Estimates, from a fitted model

Hf₂Sm₂O₇: ML-estimated shear modulus μ = 90 GPa